Estimates from a network trained on simulations for real and hypothetical materials (not first-principles results).

Compound & Space group & System & Functional & Remark & Result \\
\hline
CdMgS (Cd fraction 0.6875)/InGaAs (In fraction 0.0625) heterojunction grown on GaAs(110) & - & - & ML-HSE06+SOC & this method failed a lab check & valence-band edge of Cd0.6875Mg0.3125S above that of In0.0625Ga0.9375As -1.7 eV \\
trigonal ZrNa2Se2 & P-3m1, trigonal & - & ML-DFT-HSE06 & - & predicted VBM–CBM gap 0.0 eV \\
trigonal Al8Ti8S3N9 & P3m1, trigonal & - & ML-DFT-r2SCAN & - & modulus of rigidity (G) 91 GPa \\
a-ErO1.09N0.27/4H-SiC heterojunction & - & - & ML-r2SCAN with hybrid band edges & a learned potential made the glass; this method failed a lab check; 4f levels left out & conduction-band edge of Er1O1.09N0.27 above that of 4H-SiC -0.3 eV \\
a-La0.6Y0.4O1.5/gallium nitride heterojunction & - & - & ML-r2SCAN with hybrid band edges & a learned potential made the glass; this method failed a lab check & conduction-band edge of La0.6Y0.4O1.5 above that of GaN 1.6 eV \\
orthorhombic GaBeSiN3 & C222, orthorhombic & - & ML-DFT-HSE06 & - & predicted VBM–CBM gap 5.2 eV \\
ZnS & F-43m & S migration by the vacancy mechanism, charge: -2, path: the easiest & ML-r2SCAN+rVV10 on a learned potential's paths & - & migration energy ΔEm 1.8 eV \\
MoAl5 on InGaP2(110) & - & - & ML-DFT-r2SCAN & - & interface energy 1.0 J/m^2 \\
1L tungsten diselenide/gold(111) interface & - & - & ML-r2SCAN+rVV10 & - & work of adhesion W_adh for rigid separation 0.6 J/m^2 \\
tetragonal GaCu3 & I4/mmm, tetragonal & - & ML-DFT-r2SCAN & - & formation energy -0.1 eV/atom \\
orthorhombic Pt5Pd2Ge(121) surface & Pbam, orthorhombic & - & ML-DFT-r2SCAN & - & vacuum work function 5.4 eV \\
rhombohedral UAc6O12 & R-3, rhombohedral & - & ML-DFT-r2SCAN & - & static εr 17 \\
Ni3Ge12Mo4N9 & Pmc21 & - & ML-DFT-r2SCAN & - & B0 165 GPa \\
IrW7Se16 & Amm2 & (122) surface & ML-r2SCAN+rVV10 & - & vacuum work function 5.1 eV \\
aluminum nitride (10-10) with an YRh5 overlayer & - & - & ML-DFT-r2SCAN & - & interface energy 1.2 J/m^2 \\
orthorhombic Pa2SnSe6 & Ima2, orthorhombic & - & ML-r2SCAN+rVV10 & - & predicted VBM–CBM gap 0.7 eV \\
nickel monoaluminide (110) on top of tantalum(V) nitride (110) & - & - & ML-r2SCAN+rVV10 & this method failed a lab check & interfacial work of separation 1.5 J/m^2 \\
LaAl0.75Y0.25O3/Sr0.5Ca0.5Sn0.5Ti0.5O3 heterojunction grown on SrTiO3(001) & - & - & an ML model of a dielectric-dependent hybrid+SOC & this method failed a lab check & valence-band edge of LaAl0.75Y0.25O3 above that of Sr0.5Ca0.5Sn0.5Ti0.5O3 0.4 eV \\
triclinic W4PdIn2O16 & P-1, triclinic & - & ML-r2SCAN+rVV10 & - & predicted VBM–CBM gap 1.5 eV \\
Te3Se3 & R3 & - & ML-r2SCAN and r2SCAN+rVV10 & - & high-frequency relative permittivity 17 \\
silicon(110) with a PtPb4 overlayer, with segregated Sc & - & - & ML-r2SCAN with HSE06 band edges & this method failed a lab check & Schottky barrier height for electrons 0.5 eV \\
I4/mmm K2MgH4(001) on Cmce P(010) & - & - & ML-r2SCAN+rVV10 & this method failed a lab check & interfacial work of separation 0.3 J/m^2 \\
cubic platinum & P4132, cubic & Mg at infinite dilution & ML-DFT-r2SCAN & - & heat of solution with respect to the pure elemental solute -2.6 eV \\
orthorhombic AlSbSeS2 & Pnma, orthorhombic & N incorporated on the S sublattice & ML-DD-RSH-CAM & further charges may be stable & (0/-) acceptor level above the valence band 0.4 eV \\